Neural-network predictions for materials that may not exist (not calculations):

Ti2VAl in Fm-3m
functional: ML-DFT-r2SCAN
plasma frequency ω<sub>p</sub>: 2.75 eV

ZrNi<sub>12</sub>Al<sub>3</sub> in P312
functional: ML-DFT-r2SCAN
plasma frequency ω<sub>p</sub>: 2.58 eV

Ta<sub>2</sub>Ti<sub>6</sub>In<sub>3</sub>Cu<sub>4</sub>Ge in R3m
functional: ML-r2SCAN+rVV10
plasma frequency ω<sub>p</sub>: 1.75 eV

Rh<sub>2</sub>IrAl in I4/mmm
functional: ML-DFT-r2SCAN
plasma frequency ω<sub>p</sub>: 4.51 eV

V6Fe2Ga in C2/m
functional: ML-DFT-r2SCAN
plasma frequency ω<sub>p</sub>: 2.55 eV

Sr<sub>2</sub>Sn<sub>3</sub>IrMn<sub>4</sub> in P-4m2
functional: ML-DFT-r2SCAN
plasma frequency ω<sub>p</sub>: 2.13 eV

ScTi<sub>4</sub>Se<sub>8</sub> in C2
functional: ML-DFT-r2SCAN
plasma frequency ω<sub>p</sub>: 1.47 eV

Ba9Li6Al20Zn6Ga4 in R-3m
functional: ML-DFT-r2SCAN
plasma frequency ω<sub>p</sub>: 2.30 eV